Calculated results with some random noise added

alpha-aluminum(III) oxide, nitrogen dopant on an oxygen site adjacent to an aluminum vacancy defect by approximate DFT-HSE06 (remark: N_O–v_Al(+2) can rearrange into a lower defect; N_O–v_Al can rearrange into a lower defect) → (4+/2+) thermodynamic transition level above the valence band edge 0.76 eV
o-hafnium(IV) oxide [Pca2_1], oxygen vacancy defect by approximate DFT-HSE06 → (2+/+) thermodynamic transition level above the valence band edge 3.61 eV